# Neural-network predictions for materials that may not exist (not first-principles results)

Formula  Symmetry  Method  Bulk modulus [GPa]
Ba$_{2}$IrCu  R3m, #160  ML-r2SCAN+rVV10  23.0
Y$_{2}$ScO$_{4}$  C2/m, #12  ML-r2SCAN+rVV10  147
Y$_{4}$GaSnC  R3m, #160  ML-r²SCAN  68
LaCo$_{3}$AlC  P6/mmm, #191  ML-r²SCAN  149
Ta$_{5}$Nb$_{4}$Au  P4/mmm, #123  ML-GGA-PBEsol  200
Ti2Nb14W3N20  I4/mcm  ML-GGA-PBEsol  339
AgInSi3O8  P-1  ML-r²SCAN  90
Tb3Al2Zn4Rh3  Pm  ML-r²SCAN  103